Estimates for ideal, clean interfaces

Compound & Method & Remark & Work per unit area to separate the interface into two free surfaces [J/m2] \\
\hline
film of Pt(111) on Re(0001) & surrogate r2SCAN+rVV10 & - & 5.93 \\
P63/mmc Zn(0001) on R-3m NaLuS2(0001) & surrogate r2SCAN+rVV10 & this method failed a lab check: work of separation & 0.47 \\
film of ZrTe$_3$(001) on Ta$_2$AlC(0001) & surrogate r2SCAN+rVV10 & - & 2.09 \\
film of ErSb(100) on CaTe(100) & surrogate r2SCAN+rVV10 & this method failed a lab check: work of separation & 1.04 \\
film of Nb$_5$Se$_4$(100) on FeNi$_3$(110) & surrogate r2SCAN+rVV10 & - & 2.48 \\
Fd-3m SrPd2(111) on Fd-3m ScNi2(111) & surrogate r2SCAN+rVV10 & - & 2.56 \\
film of FePt(101) on Lu(10$\bar{1}$1) & surrogate r2SCAN+rVV10 & - & 4 \\
film of Cu$_2$ZnSiS$_4$(110) on AlN(10$\bar{1}$0) & surrogate r2SCAN+rVV10 & - & 0.95 \\
film of Hf(0001) on Ag$_2$F(10$\bar{1}$0) & surrogate r2SCAN+rVV10 & - & 4.17 \\
R-3c TeO3(11-20) on P42/nmc HfO2(100) & surrogate r2SCAN+rVV10 & - & 1.83 \\
film of HgIn(10$\bar{1}$4) on PdAs$_2$(100) & surrogate r2SCAN+rVV10 & - & 1.38 \\
film of Hf(10$\bar{1}$0) on AlB$_2$(10$\bar{1}$2) & surrogate r2SCAN+rVV10 & - & 4.36 \\